Estimated by a model fitted to DFT

| compound | method | work of separation [J/m²] |
|---|---|---|
| Cmcm SnSe(010) on Fm-3m KI(110) | ML-r2SCAN+rVV10 | 0.3 |
| LiAlSi(100) [F-43m] deposited on InP(100) [F-43m] | ML-r2SCAN+rVV10 | 3.3 |
| P4/mbm YB4(001) on P4132 Ta3Al2C(100) | ML-r2SCAN+rVV10 | 4.3 |
| R-3m RbNdSe2(10-14) on Fm-3m CaF2(110) | ML-r2SCAN+rVV10 | 0.5 |